Estimates, from a fitted model

# ML-estimated Debye characteristic temperature [K]; ML-estimated Knoop hardness [GPa]
As3CaRu4, 330 7.7
Gd2GeZn5, 290 4.06
Co0.85In0.15, 350 2.91
AgGaS3Zn, 280 2.67
Ti7Ir3B8, 630 24.2
Rh3In, 290 2.40
BV2, 790 21.7
TbSn1.01Be1.99 (space group Pm-3m, No. 221), 380 4.90